A fitted model's guesses for real and hypothetical materials (not simulated directly):

ML-r2SCAN run on Li₂Fe₂W₃O₁₂ (Pbcn, no. 60), V_O⁰, μ_O at the O-rich limit finished: defect formation energy = 4.98 eV